These calculated values have been blurred a little, so none is exact.

System: Al on Si's site next to Al on Si's site in alpha-quartz SiO2 (P3221); functional: approximate HSE; pairing energy (neutral pair from neutral constituents, positive means attraction): 0.3 eV.
According to approximate r2SCAN with HSE06 band edges, the n-type SBH for AuSn on InP(110) (remark: this method failed its lab check) equals 0.80 eV.
Approximate r²SCAN | Sn in Pt at 700 K | Gibbs free energy of grain boundary segregation | -0.08 eV
What does approximate HSE give for the (0/2+) level relative to the valence band maximum of Ge on Ga's site next to Sn on Ga's site in wurtzite GaN (P63mc) (remark: at or just beyond a band edge in HSE06)? about 2.99 eV.
Here the (-/0) level's depth below the conduction band minimum for the (Li$_{\mathrm{Mg}}$–Sc$_{\mathrm{Mg}}$) defect complex in rock-salt MgO (remark: at or just beyond a band edge in HSE06) is given by approximate PBE0 as 0.3 eV.
Evaluating the work of separation with slabs frozen at the interface geometry for IrTa on amorphous ZrO2 (remark: a learned potential made the glass) with approximate r²SCAN gives 3.78 J/m².
The valence band offset ΔE$_{v}$ (positive if lower in Cd$_{0.875}$Mg$_{0.125}$Se$_{0.125}$Te$_{0.875}$) for the CdTe–Cd$_{0.875}$Mg$_{0.125}$Se$_{0.125}$Te$_{0.875}$ heterointerface grown on CdTe(001), according to approximate HSE06 + SOC, is 0.17 eV.
What does approximate r²SCAN give for the metastable (2+/3+) level relative to the valence band maximum of the (As$_{\mathrm{N}}$–F$_{\mathrm{i}}$) defect complex in wurtzite GaN (remark: As_N–F_i can rearrange into a lower defect; the host may rearrange around As_N–F_i(+3))? about 0.53 eV.
[approximate r²SCAN] The upper bound on the migration barrier in the (0 1 0) plane for V$_{\mathrm{O}}$-mediated F$_{\mathrm{O}}$ diffusion in HfO$_{2}$ (Pca2$_{1}$, no. 29, polar orthorhombic, q = +3) (remark: The guest and the vacancy have formal charges of one sign, so they may repel, and be kept together only by the definition) is 1.05 eV.
Our approximate HSE estimate of the pairing energy ((V$_{\mathrm{Si}}$-V$_{\mathrm{Si}}$)$^{-}$ formed from V$_{\mathrm{Si}}^{-}$ + V$_{\mathrm{Si}}^{0}$, positive means attraction) for a vacancy of Si next to a vacancy of Si in 4H-SiC (P63mc) (remark: v_Si–v_Si(-1) can rearrange into a lower defect; the host may rearrange around v_Si–v_Si(-1); v_Si can rearrange into a lower defect) is about -0.1 eV.
